These calculated values have been blurred a little, so none is exact.

Evaluating the interfacial segregation energy relative to bulk Si0.5Ge0.5 for Al substituting for Ge or Si at the interface between Si0.5Ge0.5 and the Ge(001) substrate (impurity sheet density 1.55×10¹⁴ cm⁻²) (remark: the alloy is an ordered stand-in) with approximate r2SCAN gives -0.3 eV.
The approximate r2SCAN+rVV10 with HSE06 band edges prediction for the p-SBH of a film of tetragonal BaNb7O9(001) on cubic ZrO2(111) (remark: this method failed a lab check: a barrier's change between two metals on one substrate) is 4.69 eV.
Our approximate r2SCAN+rVV10 with HSE06 band edges estimate of the valence band discontinuity ΔEv (positive if higher in Bi2Te3) for PbFI on Bi2Te3 (remark: this method failed a lab check: barrier for holes) is about 1.11 eV.
The approximate r2SCAN number for the partition energy in In0.5Al0.5As relative to In0.5Ga0.5As of Sc replacing Al, Ga or In at the interface of In0.5Al0.5As grown on (001) In0.5Ga0.5As (impurity sheet density 1.44×10¹⁴ cm⁻²) is -0.05 eV.
Applied to Ti diffusing interstitially in polar orthorhombic hafnium oxide (+4 charge state), approximate r2SCAN gives the upper limit of the migration energy within the (0 1 0) plane as 3.02 eV.
Within the approximate HSE06 approximation, the binding energy for neutral defects (isolated defects minus complex) for B on Si's site next to Ga on Si's site in alpha-quartz SiO2 (P3221) (remark: the host may rearrange around B_Si–Ga_Si(0)) takes the value 1.34 eV.
Approximate PBE0 | the Mg-Mg pair (Mg_Hf–Mg_Hf) in ordered Hf0.5Zr0.5O2 (Pc, No. 7, ordered alloy) (remark: the host may rearrange around Mg_Hf–Mg_Hf(-2); Mg_Hf–Mg_Hf(-4) can rearrange into a lower defect; Mg_Hf–Mg_Hf(-4) may not be converged) | transition level ε(2-/4-) measured from the VBM | about 1.5 eV
In the case of migration of the Zr_Au–Va_Au pair in fcc gold, the activation energy for diffusion (Ea) from approximate r2SCAN is 1.87 eV.
At the approximate HSE06 level, the highest transition-state energy among solute hops for migration of the Ca_Al–Va_Al pair in corundum alumina (-4 charge state) (remark: 2 of the search's elastic bands or relaxations gave no result, which could hide a lower path; The guest and the vacancy have formal charges of one sign, so they may repel, and be kept together only by the definition) is about 2.7 eV.
The conduction band discontinuity ΔEc (positive if higher in GaAs) for the junction between In0.375Al0.625As0.25P0.75 and GaAs grown on GaAs(001), according to approximate HSE06 with spin–orbit coupling, is about -0.04 eV.
Evaluating the binding energy for neutral defects (isolated defects minus complex) for the Sr-H pair (Sr_La–H_i) in A-type lanthanum oxide with approximate HSE06 gives 4.53 eV.
As for HfSiO4 covered by crystalline TaW (remark: a learned potential made the glass), the work per unit area to separate the interface without relaxation with approximate r2SCAN comes out at 2.55 J/m2.
Note that the approximate r2SCAN+rVV10 with HSE06 band edges valence band discontinuity ΔEv (positive if higher in La2O2Se) for P-3m1 La2O2Se(01-11) on P4/nmm PbBrF(001) is about 1.5 eV.
The transition level ε(2+/1+) measured down from the CBM obtained with approximate HSE06 for C on Si's site next to a vacancy of Si in β-Si3N4 (P63/m) (remark: C_Si–v_Si(+2) can rearrange into a lower defect; the host may rearrange around C_Si–v_Si(+2); C_Si–v_Si(+1) can rearrange into a lower defect; the host may rearrange around C_Si–v_Si(+1); C_Si–v_Si can rearrange into a lower defect) is 5.75 eV.
In the case of the junction between Al0.8125In0.1875As and Al0.5625In0.4375As grown on GaAs0.6875Sb0.3125(001), the valence band discontinuity ΔEv (positive if higher in In0.1875Al0.8125As) from approximate HSE06 with spin–orbit coupling is about -0.11 eV.
For a system consisting of the P dopant occupying void site 1, surrounded by 3 Ti and 3 Si atoms, in the film of amorphous-Ti0.50Si0.50-on-Si contact sample 23, the approximate r2SCAN (VASP, relaxed) electron injection barrier shift is about 0.04 eV.
For the Hf2Au/ZnTe(110) contact (remark: this method failed its lab check), the n-SBH at the approximate r2SCAN with HSE06 band edges level of theory is about 0.99 eV.
